ML estimates for known or invented materials.

Compound & Space group & System & Functional & Remark & Result \\
\hline
Ga2In4Si3 & Cmce & - & ML-hybrid DFT (HSE06) & - & predicted band gap 0.00 eV \\
crystalline Ti3CaC4/amorphous ZrO2 stack, with 2 interfacial O atoms per nm² & - & - & ML-DFT (r2SCAN) & a learned potential made the glass; this method failed a lab check & gate electrode EWF 3.49 eV \\
C12H10ClF3O3 & P-1 & - & ML-hybrid DFT (HSE06) & - & predicted band gap 4.27 eV \\
Na2ZnSnO4 & Pc & (010) facet & ML-DFT (r2SCAN) & - & ionisation energy 5.54 eV \\
Bi10Cr3O24 & C2 & hydrogen interstitial & ML-DD-RSH-CAM & further charges may be stable & trap level E_t − E_v (−/0) 3.08 eV \\
Pd & Fm-3m & dilute-limit Zr incorporation & ML-DFT (r2SCAN) & - & solution enthalpy referenced to the pure solute element -3.67 eV \\
Y3Au2In9 & Immm & - & ML-DFT (r2SCAN) & - & plasma frequency ω_p 3.65 eV \\
Ba4PdSe3 & Pm-3m & - & ML-r²SCAN+rVV10 & - & electron band mass 0.51 m₀ \\
Zn3Si5Ag6Te16 & Cm & - & ML-HSE06+D3 & without LO-TO splitting & ω_max(Γ) 395 cm-1 \\
C12H8O2S & P21 & - & ML-r²SCAN+rVV10 & - & formation energy per atom -0.09 eV/atom \\
Cs2Sc(IO3)6 & C2/m & - & ML-DFT (r2SCAN) & - & formation energy per atom -0.86 eV/atom \\
Sc6MnZn5 & Pmmm & - & ML-DFT (r2SCAN) & - & plasma frequency ω_p 3.31 eV \\
SrAg10Fe2 & Fmmm & - & ML-DFT (r2SCAN) & - & ρ(300 K) 16.7 μΩ·cm \\
LaSn2Cu7Ge3 & Imm2 & (110) facet & ML-DFT (r2SCAN) & - & surface energy σ 0.93 J m-2 \\
Ac14BiSb4AuN4 & I4/mmm & - & ML-r²SCAN+rVV10 & - & plasma frequency ω_p 2.29 eV \\
V4S4 & P21/c & (10-2) facet & ML-r²SCAN+rVV10 & - & ionisation energy 4.53 eV \\